Machine-learning estimates, not calculations

Crystal; Theory; Remark; Interfacial work of separation [J m⁻²]
SrTl(111) [Pm-3m] with a TaNi2(110) [I4/mmm] overlayer; ML-estimated r2SCAN+rVV10; -; 2.16
yttrium disilicate (010) [C2/m] with a cobalt(100) [Fm-3m] overlayer; ML-estimated r2SCAN+rVV10; this method failed a lab check: work of separation; 0.65
Ca4Bi2O(001) [I4/mmm] with a Ti2GaN(0001) [P6_3/mmc] overlayer; ML-estimated r2SCAN+rVV10; this method failed a lab check: work of separation; 1.61
V3B2(201) [P4/mbm] with a Nb4AlC3(0001) [P6_3/mmc] overlayer; ML-estimated r2SCAN+rVV10; -; 5.11